These calculated values have been blurred a little, so none is exact.

Next is the Lu_Hf–Sn_Hf center in monoclinic HfO₂ (P2₁/c, monoclinic), where approximate r²SCAN puts the charge-state transition level (3-/-) referenced to the VBM at about 4.24 eV.
Property: charge-state transition level (3-/2-) referenced to the VBM; system: a vacancy of O next to a vacancy of Sc in cubic Sc2O3 (Ia-3); approximate PBE0 value: 5.40 eV.
For the charge-state transition level (-/0) referenced to the VBM for the Be_Ga–v_Ga center in CuAu-I ordered In₀.₅Ga₀.₅As (an ordered alloy) (remark: Be_Ga–v_Ga(0) can rearrange into a lower defect; the host may rearrange around Be_Ga–v_Ga(0); Be_Ga–v_Ga(-1) can rearrange into a lower defect; Be_Ga–v_Ga can rearrange into a lower defect), the approximate HSE06 value is about 0.1 eV.
Property: charge-state transition level (3-/2-) referenced to the VBM; system: the v_Mo–v_S center in 2H-MoS₂ (remark: v_Mo–v_S(-3) may not be converged); approximate HSE06 value: about 2.06 eV.
For the F_O–Zn_Al center in sapphire (Al₂O₃), we find the approximate r²SCAN charge-state transition level (0/+) referenced to the VBM to be about 0.3 eV.
Approximate r²SCAN | the S_O–Sn_Hf center in monoclinic HfO₂ (remark: S_O–Sn_Hf(+8) has rearranged away from the named sites; the host may rearrange around S_O–Sn_Hf(+8); S_O–Sn_Hf(+8) may not be converged; the host may rearrange around S_O–Sn_Hf(+6); S_O–Sn_Hf(+6) may not be converged; a level of S_O–Sn_Hf may be missing) | charge-state transition level (6+/8+) referenced to the VBM | -1.28 eV
